# Predictions of a model fitted to DFT for materials that may not exist

compound	method	remark	result
F in Ag at 600 K	ML-r2SCAN	-	free energy of segregation to grain boundaries -0.6 eV
amorphous Si–Nb–B–O (19 at.% Si, 10 at.% Nb, 3.2 at.% B and 67.8 at.% O)	ML-r²SCAN+rVV10	a learned potential made the glass	Young's modulus 55 GPa